Surrogate-model predictions

formula & theory & remark & interfacial work of separation [J/m2] \\
\hline
tetragonal TiSb$_2$(110)/tetragonal TiAl(001) interface & estimated r2SCAN+rVV10 & - & 3.02 \\
CsCl-type VTc(100)/chalcopyrite CaGeN$_2$(001) interface & estimated r2SCAN+rVV10 & this method failed a lab check: work of separation & 3.07 \\
MgCu2-type HfMo$_2$(110)/palmierite-type Sr$_3$V$_2$O$_8$(01$\bar{1}$2) interface & estimated r2SCAN+rVV10 & this method failed a lab check: work of separation & 1.81 \\
orthorhombic CaCl$_2$(110)/hexagonal PbI$_2$(0001) interface & estimated r2SCAN+rVV10 & - & 0.14 \\
Pnma CoB(110) on P4/mmm TiAlN2(001) [rock salt (100)] & estimated r2SCAN+rVV10 & - & 3.31 \\
TiAl3-type NbGa$_3$(112)/monoclinic Cu$_2$SiS$_3$(010) interface & estimated r2SCAN+rVV10 & this method failed a lab check: work of separation & 1.33 \\
body-centered cubic W(110)/orthorhombic Ti$_6$Ge$_5$(010) interface & estimated r2SCAN+rVV10 & - & 4.49 \\
antifluorite Ir$_2$P(110)/B2 YbIn(110) interface & estimated r2SCAN+rVV10 & - & 3.34 \\
polar orthorhombic hafnia-type ZrO$_2$(210)/Zn(0001) interface & estimated r2SCAN+rVV10 & this method failed a lab check: a work of adhesion's change between two substrates & 0.84 \\
cubic VH$_2$(111)/cubic LaAlO$_3$(110) interface & estimated r2SCAN+rVV10 & this method failed a lab check: work of separation & 1.23 \\
fcc Cu(110)/cubic SrF$_2$(110) interface & estimated r2SCAN+rVV10 & this method failed a lab check: work of separation & 0.52 \\
face-centered cubic Al(111)/tetragonal SrO$_2$(001) interface & estimated r2SCAN+rVV10 & this method failed a lab check: work of separation & 5.92 \\
Pm-3m NbRh3(110) on P4/nmm AgLaOS(001) & estimated r2SCAN+rVV10 & this method failed a lab check: work of separation & 2.48 \\
B-terminated NbB$_2$(0001)/Mg(0001) interface & estimated r2SCAN+rVV10 & this method has passed no lab check, and failed one on pairs that react & 3.06 \\
tetragonal Cu$_2$CdSnS$_4$(103)/cubic Cs$_2$SnCl$_6$(100) interface & estimated r2SCAN+rVV10 & - & 0.19 \\
Cmc21 WP2(021) on Fm-3m TiN(100) & estimated r2SCAN+rVV10 & - & 1.68 \\